Machine-learning estimates, not calculations

| Crystal | Space group | Case | Method | Remark | Result |
|---|---|---|---|---|---|
| polar orthorhombic HfO2 | - | empty O lattice site immediately neighbouring substitutional Re on the Hf site | estimated HSE06 | - | binding energy of the pair in charge state +3 -0.03 eV |
| 4H-SiC | - | Cu on C's site next to interstitial Cr | surrogate HSE06 | shallow levels aren't counted | position of the -1/-2 level above the VBM 2.86 eV |
| monoclinic Ga2O3 | - | 1NN complex of the Ta_Ga substitutional defect with the S_O substitutional defect | ML-predicted HSE06 | - | pair binding energy at total charge +2 -0.37 eV |
| w-AlN | - | arsenic at a nitrogen site paired with a vacant nitrogen site | surrogate HSE06 | - | energy released by the reaction As_N(0) + v_N(0) → As_N–v_N(0) 0.94 eV |
| α-Al2O3 | - | Fe on Al's site next to P on Al's site | surrogate HSE06 | - | binding energy of the complex formed via Fe_Al(-2) + P_Al(-4) → Fe_Al–P_Al(-6) -0.68 eV |
| CdTe | F-43m | W in interstitial configuration, q = +3, zinc-blende | surrogate r2SCAN | - | migration barrier 1.03 eV |
| diamond | - | Te(C) diffusing via V(C) with charge +1 | surrogate HSE06 | - | migration barrier 10.71 eV |
| zinc-blende InP | - | Sn substituting for In directly beside C substituting for In | estimated HSE06 | - | binding energy of the neutral pair 0.53 eV |
| ZnTe | F-43m | Mn migration by the interstitial mechanism, zinc-blende, charge +2 | surrogate r2SCAN | - | long-range migration barrier 0.62 eV |
| hafnon (HfSiO4) | - | La_Hf-V_O complex | ML-predicted HSE06 | - | binding energy for La_Hf(0) + v_O(+2) → La_Hf–v_O(+2) 0.8 eV |
| fluorite CaF2 | - | As_int carrying total charge -1 | ML-predicted r2SCAN | - | migration energy 0.69 eV |
| A-La2O3 | - | lithium atom at an interstitial site beside niobium replacing a lanthanum atom | ML-HSE06 | - | binding energy of the complex formed via Nb_La(-1) + Li_i(0) → Nb_La–Li_i(-1) 0.71 eV |
| SiGe, ordered as zinc blende (the real alloy is random) | - | Al replacing a Ge atom paired with a V_Si vacancy | ML-estimated HSE06 | - | binding energy (positive if they attract) (Al_Ge(-1) + v_Si(-1) → Al_Ge–v_Si(-2)) 0.34 eV |
| wurtzite GaN | - | first-neighbour pair formed by one C atom in place of a host Ga atom and the Cu interstitial | ML-predicted HSE06 | shallow levels aren't counted | location of ε(+3/+2) above the valence band edge 0.22 eV |
| SrTiO3 | I4/mcm | interstitial arsenic diffusion, tetragonal, charge -1 | surrogate r2SCAN | - | rate-limiting migration barrier 1.13 eV |
| orthorhombic Si2N2O | - | Be on Si's site next to C on O's site | estimated HSE06 | shallow levels aren't counted | location of ε(-3/-4) above the valence band edge 5.07 eV |